Estimated by a model fitted to DFT

surrogate r2SCAN+rVV10 predicts that a film of CoSi(110) on ScAlO3(100) (remark: this method failed a lab check: work of separation) has a work of separation of 1.3 J/m². surrogate r2SCAN+rVV10 gives a film of Sb2TeSe2(0001) on Ac2O3(01-11) a work of separation of 0.72 J/m². surrogate r2SCAN+rVV10 predicts that a film of Ta3B2(111) on LaSeF(10-12) (remark: this method failed a lab check: work of separation) has a work of separation of 1.91 J/m². surrogate r2SCAN+rVV10 gives a film of SrBi2Ta2O9(100) on CaZrO3(010) a work of separation of 1.95 J/m². surrogate r2SCAN+rVV10 gives a film of SrMg2N2(0001) on Cs2TeCl6(111) a work of separation of 0.39 J/m². surrogate r2SCAN+rVV10 predicts that Fm-3m LuS(100) on Fd-3m SrPd2(100) has a work of separation of 2.07 J/m². surrogate r2SCAN+rVV10 gives Cd(0001) on TiB(210) (FeB structure) (remark: this method has passed no lab check, and failed one on pairs that react) a work of separation of 2 J/m². surrogate r2SCAN+rVV10 gives a film of YPd3(111) on Cs2O(0001) (remark: this method failed a lab check: work of separation) a work of separation of 0.59 J/m².